Task: estimate the ML-HSE result for InMo2O7F in P2/c.
Answer: estimated VBM–CBM gap 4.03 eV

Q: What does ML-r²SCAN give for Ca on AlGaN2(10-10)?
A: The specific interface energy γi is -0.27 J/m².

Q: What does ML-r²SCAN give for Li3HoAs2 in P-3m1?
A: The average electron effective mass is 0.32 m₀.

Q: What does ML-HSE give for ZnGaAlTe3Se in P1?
A: The estimated VBM–CBM gap is 2.12 eV.

Task: estimate the ML-HSE06+SOC result for the Ga0.75Al0.25N/Mg0.0625Cd0.125Zn0.8125O heterojunction, strained to Mg0.1875Zn0.8125O (10−10) (remark: this method failed a lab check).
Answer: Ec(Mg0.0625Cd0.125Zn0.8125O) - Ec(Al0.25Ga0.75N) -0.76 eV

Q: What does ML-r2SCAN+rVV10 give for hexagonal Ru(10-10) covered by cubic V(100) (remark: this method failed a lab check)?
A: The W_sep is 5.95 J/m².

Task: estimate the ML-r2SCAN+rVV10 with HSE06 band edges result for Te_Cd in ordered Mg0.05Zn0.15Cd0.8Te in Cmme (remark: further charges may be stable).
Answer: (0/1+) charge transition level above the VBM 0.39 eV

Q: What does ML-HSE06+SOC give for Hg0.625Cd0.375Se0.3125Te0.6875/MgTe on CdTe(110) (remark: this method failed a lab check)?
A: The Ec(MgTe) - Ec(Hg0.625Cd0.375Se0.3125Te0.6875) is 1.72 eV.

Task: estimate the ML-r2SCAN with HSE06 band edges result for ScGa2 on InP(001) (remark: this method failed a lab check).
Answer: φBn 0.19 eV

Task: estimate the ML-r²SCAN result for Sr3FeB2O9 in C2/c.
Answer: E_form -2.53 eV/atom

Q: What does ML-r2SCAN+rVV10 give for tetragonal Cu2CdSnTe4(101) covered by orthorhombic Mg2SiO4(010) (remark: this method failed a lab check)?
A: The W_sep is 0.77 J/m².

Task: estimate the ML-r2SCAN and HSE06 result for ordered Cs0.5Rb0.5CdF3 in P4/mmm.
Answer: optical dielectric constant 2.33

Task: estimate the ML-r²SCAN result for the (11-24) surface of YNbB4 in P6/mmm.
Answer: WF 3.46 eV

Q: What does ML-r²SCAN give for NaSrAu2 in Fm-3m?
A: The modulus of elasticity in shear is 15.6 GPa.

Q: What does ML-r2SCAN with HSE06 band edges give for the Au2Bi/AlN(10-10) metal-semiconductor junction (remark: this method failed a lab check)?
A: The φBn is 2.91 eV.

Q: What does ML-r2SCAN with HSE06 band edges give for the YB12/diamond(110) metal-semiconductor junction (remark: this method failed a lab check)?
A: The φBn is 4.49 eV.

Q: What does ML-HSE give for Nd2Te3O12 in P-3m1 (remark: 4f levels left out)?
A: The estimated VBM–CBM gap is 4.16 eV.

Task: estimate the ML-r²SCAN result for GaIrS in Pmn21.
Answer: average electron effective mass 0.77 m₀

Task: estimate the ML-r2SCAN+rVV10 result for trigonal TiSe2(0001) covered by trigonal Ti6O(0001) (remark: this method failed a lab check).
Answer: W_sep 2.45 J/m²

Q: What does ML-r2SCAN+rVV10 give for monolayer PdSe2 on Zr(0001)?
A: The work of adhesion W_adh for rigid separation is 5.59 J/m².

Task: estimate the ML-r²SCAN result for neutral V_Sr in SrAgSi2 in Pnma (Sr-rich conditions).
Answer: energy of formation 3.32 eV

Q: What does ML-r²SCAN give for a neutral O vacancy in Y2Sc4S3O6 in P-3m1 (O-rich)?
A: The energy of formation is 6.34 eV.

Q: What does ML-r²SCAN give for TlNbO4 in C2/c (remark: without LO-TO splitting)?
A: The maximum zone-center phonon frequency (no LO-TO splitting) is 799 cm-1.

Task: estimate the ML-r2SCAN+rVV10 result for the Al(100)–monolayer ZrSe3 interface.
Answer: work of adhesion W_adh for rigid separation 1.03 J/m²